Rough figures, taken from calculations and perturbed at random

c-In2O3, gallium–oxygen defect pair (Ga(In)–O(i)) by approximate HSE06 hybrid DFT => transition level above valence band (+2/+1) 0.57 eV
diamond cubic Si in Fd-3m, vacancy of Si next to interstitial H by approximate HSE06 hybrid DFT => binding energy (positive if they attract) (between neutral defects) 1.96 eV
monoclinic HfO2 in P2_1/c, No. 14, sulfur–tungsten defect pair (S(O)–W(Hf)) by approximate HSE06 hybrid DFT (remark: S_O–W_Hf(+6) may not be converged; the host may rearrange around S_O–W_Hf(+6); a level of S_O–W_Hf may be missing) => binding energy (positive if they attract) (S_O(+4) + W_Hf(+2) → S_O–W_Hf(+6)) -1.58 eV
GaN, iron–vacancy defect pair (Fe(Ga)–V(Ga)) by approximate HSE06 hybrid DFT => transition level above valence band (-1/-2) 1.78 eV
C in Fd-3m, No. 227, beryllium–carbon defect pair (Be(C)–C(i)) by approximate HSE06 hybrid DFT => binding energy (positive if they attract) (Fermi level at the conduction band's bottom) -0.55 eV
GaAs, Hf(i) diffusion, singly positive, unpaired electrons: 3 by approximate r2SCAN meta-GGA (remark: The search reached its limit of time before it had tried every likely hop, so a lower path is likelier than usual; If the spin changes on the way, to 1 unpaired electrons, the barrier in r2SCAN could be as low as 0.88 eV) => migration barrier (in all three dimensions) 1.58 eV
monoclinic Ga2O3, lithium–nitrogen defect pair (Li(Ga)–N(O)) by approximate HSE06 hybrid DFT => binding energy (positive if they attract) (Li_Ga(-1) + N_O(+1) → Li_Ga–N_O(0)) 1.39 eV
ordered Hf0.5Zr0.5O2 in Pc, No. 7, aluminum–carbon defect pair (Al(Hf)–C(O)), ordered alloy by approximate HSE06 hybrid DFT => transition level above valence band (+3/0) 3.2 eV
α-Al2O3, carbon–zinc defect pair (C(Al)–Zn(Al)) by approximate HSE06 hybrid DFT => transition level above valence band (+3/+2) 0.34 eV
cuprite Cu2O, H(i) diffusion, singly positive by approximate HSE06 hybrid DFT => migration barrier (in all three dimensions) 0.22 eV
α-quartz SiO2 in P3_221, No. 154, aluminum–vacancy defect pair (Al(Si)–V(O)) by approximate HSE06 hybrid DFT => binding energy (positive if they attract) (Fermi level at mid-gap) -0.06 eV
AlN, titanium–yttrium defect pair (Ti(Al)–Y(Al)) by approximate HSE06 hybrid DFT => binding energy (positive if they attract) (Ti_Al(+1) + Y_Al(0) → Ti_Al–Y_Al(+1)) 0.02 eV
ZnO, chlorine–indium defect pair (Cl(O)–In(Zn)) by approximate HSE06 hybrid DFT => binding energy (positive if they attract) (between neutral defects) -0.65 eV
anatase TiO2, vacancy-mediated silicon diffusion on the titanium sublattice, net charge -4 by approximate r2SCAN meta-GGA => migration barrier (along [1 0 0]) 2.13 eV
CdTe, B(i) diffusion, triply positive by approximate r2SCAN meta-GGA => migration barrier (in all three dimensions) 1.19 eV
InP, Cl(i) diffusion, singly negative by approximate r2SCAN meta-GGA => migration barrier (in all three dimensions) 0.65 eV
ZnS in F-43m, Cu migration by the vacancy mechanism, zinc-blende, on Zn's site, paired with a vacancy of Zn, charge -2, unpaired electrons: 1 by approximate r2SCAN meta-GGA => migration barrier (in all three dimensions) 0.85 eV
molybdenite (MoS2) in P6_3/mmc, No. 194, fluorine–vacancy defect pair (F(S)–V(Mo)) by approximate HSE06 hybrid DFT => binding energy (positive if they attract) (between neutral defects) 2.48 eV
bixbyite Y2O3, vacancy-mediated magnesium diffusion on the yttrium sublattice, net charge -4 by approximate r2SCAN meta-GGA (remark: The guest and the vacancy have formal charges of one sign, so they may repel, and be kept together only by the definition) => migration barrier (in all three dimensions) 1.85 eV
Si2N2O in Cmc21, As migration by the interstitial mechanism, orthorhombic, charge +1 by approximate r2SCAN meta-GGA (remark: At the highest saddle the closed shell isn't the lowest electronic state; If the spin changes on the way, to 2 unpaired electrons, the barrier in r2SCAN could be as low as 0.53 eV; If the spin changes on the way, to 2 unpaired electrons, the barrier in HSE06 could be as low as 0.58 eV) => migration barrier (along [0 0 1]) 1.33 eV
monoclinic ZrO2 in P2_1/c, No. 14, lanthanum–nitrogen defect pair (La(Zr)–N(O)) by approximate HSE06 hybrid DFT => binding energy (positive if they attract) (La_Zr(-1) + N_O(+2) → La_Zr–N_O(+1)) 1.18 eV
AlAs, silicon–vacancy defect pair (Si(Al)–V(Al)) by approximate HSE06 hybrid DFT (remark: Si_Al–v_Al can rearrange into a lower defect) => transition level above valence band (+1/0) 0.8 eV
hexagonal La2O3 in P-3m1, vacancy of O next to a vacancy of O by approximate HSE06 hybrid DFT => binding energy (positive if they attract) (v_O(-2) + v_O(-2) → v_O–v_O(-4)) 0.1 eV